Surrogate-model predictions

[surrogate r2SCAN+rVV10] Cu₂CdGeSe₄ (001) [I4̄2m] covered by W₂B (001) [I4/mcm] (remark: this method failed a lab check: work of separation): work of separation = 3.1 J/m²
[surrogate r2SCAN+rVV10] Cmc21 HfGeTe4(010) on Pm-3m PbTiO3(110): work of separation = 0.33 J/m²
[surrogate r2SCAN+rVV10] SrS₂ (112) [I4/mcm] covered by HfIr₃ (100) [Pm3̄m] (remark: this method failed a lab check: work of separation): work of separation = 2.79 J/m²
[surrogate r2SCAN+rVV10] Ca(111) on C(001) (diamond structure) (remark: this method failed its lab check): work of separation = 2.74 J/m²
[surrogate r2SCAN+rVV10] SrZrN₂ (101̄4) [R3̄m] covered by Hf₅Ge₃ (101̄1) [P6₃/mcm] (remark: this method failed a lab check: work of separation): work of separation = 2.01 J/m²
[surrogate r2SCAN+rVV10] Mo₂N (001) [I4₁/amd] covered by Ti₄O₅ (100) [I4/m]: work of separation = 2.99 J/m²
[surrogate r2SCAN+rVV10] P6222 NbGe2(10-11) on P4/mmm FePt(100): work of separation = 3.78 J/m²
[surrogate r2SCAN+rVV10] ZnCN₂ (110) [I4̄2d] covered by CuGaS₂ (101) [I4̄2d]: work of separation = 1.11 J/m²
[surrogate r2SCAN+rVV10] Li₂ZrF₆ (101̄1) [P3̄1m] covered by PdHg (101) [P4/mmm] (remark: this method failed a lab check: work of separation): work of separation = 0.27 J/m²
[surrogate r2SCAN+rVV10] BN (110) [F4̄3m] covered by SrWO₄ (112) [I4₁/a]: work of separation = 1.08 J/m²
[surrogate r2SCAN+rVV10] Bi₁₂SiO₂₀ (110) [I23] covered by HfO₂ (110) [Pca2₁]: work of separation = 1.78 J/m²
[surrogate r2SCAN+rVV10] Pnnm Zr2Se(110) on Im-3m Ir3Ge7(110): work of separation = 2.95 J/m²
[surrogate r2SCAN+rVV10] Pt₂B (101̄0) [P6₃/mmc] covered by PaN (111) [Fm3̄m]: work of separation = 4.6 J/m²
[surrogate r2SCAN+rVV10] SnSe₂ (0001) [P3̄m1] covered by PdSb₂ (100) [Pa3̄] (remark: this method failed a lab check: work of separation): work of separation = 0.36 J/m²
[surrogate r2SCAN+rVV10] SrTe (100) [Fm3̄m] covered by NiB (010) [Cmcm] (remark: this method failed a lab check: work of separation): work of separation = 0.96 J/m²
[surrogate r2SCAN+rVV10] Li₂AgSb (100) [F4̄3m] covered by MoO₂ (100) [P4₂/mnm] (remark: this method failed a lab check: work of separation): work of separation = 1.16 J/m²
[surrogate r2SCAN+rVV10] CuAl₂ (110) [I4/mcm] covered by Nb₄N₅ (100) [I4/m]: work of separation = 1.99 J/m²
[surrogate r2SCAN+rVV10] Pm-3m BaSnO3(100) on C2/c Ba2ZnO3(001): work of separation = 1.9 J/m²
[surrogate r2SCAN+rVV10] CsCuO (100) [Cmcm] covered by CaTe (100) [Fm3̄m]: work of separation = 0.58 J/m²
[surrogate r2SCAN+rVV10] AgAuF₄ (110) [I4/mcm] covered by NdRhO₃ (100) [Pnma]: work of separation = 1.35 J/m²
[surrogate r2SCAN+rVV10] I4/mcm Ta2Ni(101) on Pnma BaCO3(001) (remark: this method failed a lab check: work of separation): work of separation = 1 J/m²
[surrogate r2SCAN+rVV10] ScSe (100) [Fm3̄m] covered by IrO₂ (101) [P4₂/mnm]: work of separation = 3.61 J/m²
[surrogate r2SCAN+rVV10] GeO₂ (101̄0) [P3₁21] covered by Pd₂B (101) [Pnnm] (remark: this method failed a lab check: work of separation): work of separation = 2.9 J/m²
[surrogate r2SCAN+rVV10] P4/nmm BaHCl(001) on Fm-3m Rb2SnCl6(100): work of separation = 0.15 J/m²